Estimated by a model fitted to DFT

ML-predicted HSE06 gives Al-site Hf paired with vanadium in an interstitial position in alpha-Al2O3 (remark: shallow levels aren't counted) a transition level above valence band (+1/0) of 6.1 eV.